Surrogate-model predictions

monoclinic HfO2, N replacing an O atom paired with interstitial Cr | ML-estimated HSE06 | binding energy of the neutral pair: 2.84 eV